Learned estimates of DFT results for possibly hypothetical materials (not simulated directly):

Task: estimate the ML-r2SCAN+rVV10 result for Mg3Rh2Cu2CdSb4 (space group Cm).
Answer: energy of formation -0.4 eV per atom

Q: What does ML-HSE06 give for MgSrSn2P4 (space group I-42m)?
A: The energy of formation is -0.4 eV per atom.

Q: What does ML-r²SCAN give for Ni5InSb (space group P4/mmm)?
A: The energy of formation is 0.0 eV per atom.

Task: estimate the ML-r²SCAN result for LiCuIn2Te4 (space group I-4).
Answer: energy of formation -0.6 eV per atom

Task: estimate the ML-r²SCAN result for AcPuSn2TeO7 (space group P21/c).
Answer: energy of formation -2.3 eV per atom

Q: What does ML-r2SCAN+rVV10 give for Hf3NiO (space group Cmcm)?
A: The energy of formation is -1.4 eV per atom.

Q: What does ML-r²SCAN give for La4Au12In (space group Im-3m)?
A: The energy of formation is -0.7 eV per atom.

Task: estimate the ML-r²SCAN result for MgZr3Zn2Ga (space group Imm2).
Answer: energy of formation -0.3 eV per atom

Q: What does ML-r²SCAN give for AgAu(CN)4 (space group P2/c)?
A: The energy of formation is 0.3 eV per atom.

Task: estimate the ML-r²SCAN result for Cu2TeWO6 (space group P-6m2).
Answer: energy of formation -1.2 eV per atom

Task: estimate the ML-r²SCAN result for Hf3PdAg (space group Cmcm).
Answer: energy of formation -0.3 eV per atom

Task: estimate the ML-r2SCAN+rVV10 result for Pb3Te4 (space group R-3m).
Answer: energy of formation -0.3 eV per atom